Machine-learning estimates, not calculations

θ-Al₂O₃ in C2/m, vacancy–rhenium defect pair (V_O–Re_Al) by estimated DFT-HSE06 => binding energy (positive = bound) for Re_Al⁺² + V_O⁺² ⇌ (Re_Al–V_O)⁺⁴ -2.03 eV
hexagonal La2O3 in P-3m1, Al on La's site next to Na on La's site by ML-DFT-HSE06 => binding energy (positive = bound) for Al_La⁰ + Na_La⁻² ⇌ (Al_La–Na_La)⁻² 0.17 eV
ordered Hf₀.₅Zr₀.₅O₂ in Pc, tungsten–aluminum defect pair (W_Hf–Al_Hf), an ordered alloy by estimated DFT-HSE06 (remark: shallow levels aren't counted) => (-1/-2) CTL above the VBM 4.85 eV
AlN, complex formed by an interstitial vanadium atom and calcium at the aluminum position by ML-predicted DFT-HSE06 (remark: shallow levels aren't counted) => (+1/0) CTL above the VBM 3.32 eV